{"formula": "PtPdGa", "sg": "P-62m", "case": "Ga and Pt on each other's sites, charge: 0", "xc": "ML-DFT-r2SCAN", "ΔE for site exchange of a nearby atom pair [eV]": 1.3}
{"formula": "AgP3", "sg": "R-3m", "case": "(P_Ag + Ag_P) defect complex, charge: 0", "xc": "ML-DFT-r2SCAN", "ΔE for site exchange of a nearby atom pair [eV]": 1.6}
{"formula": "GdMnY3", "sg": "Pnma", "case": "(Gd_Mn + Mn_Gd) defect complex, charge: 0", "xc": "ML-r2SCAN+U", "ΔE for site exchange of a nearby atom pair [eV]": 1.1}
{"formula": "BaZn7Ni8O16", "sg": "Cmmm", "case": "(Ni_Zn + Zn_Ni) defect complex, charge: 0", "xc": "ML-DFT-r2SCAN", "ΔE for site exchange of a nearby atom pair [eV]": 0.1}
{"formula": "Sr14CoMnTe16", "sg": "P4/mmm", "case": "Sr and Mn on each other's sites, charge: 0", "xc": "ML-r2SCAN+U", "ΔE for site exchange of a nearby atom pair [eV]": 0.2}
{"formula": "Y2GeO5", "sg": "Pnnm", "case": "(Y_Ge + Ge_Y) defect complex, charge: 0", "xc": "ML-DFT-r2SCAN", "ΔE for site exchange of a nearby atom pair [eV]": 3.2}
{"formula": "Nb2WO8", "sg": "Cm", "case": "Nb and W on each other's sites, charge: 0", "xc": "ML-DFT-r2SCAN", "ΔE for site exchange of a nearby atom pair [eV]": 0.5}
{"formula": "La7ScV3P3O27", "sg": "Pm", "case": "(Sc_La + La_Sc) defect complex, charge: 0", "xc": "ML-DFT-r2SCAN", "ΔE for site exchange of a nearby atom pair [eV]": 1.3}